Estimates for ideal, clean interfaces

According to estimated r2SCAN+rVV10, I-42d ZnSnAs2(100) on P4/nmm PrOCl(001) has a work of separation of 0.5 J/m².
At the estimated r2SCAN+rVV10 level, a film of CuTe(001) on NaBr(100) (remark: this method failed a lab check: work of separation) shows a work of separation of 0.2 J/m².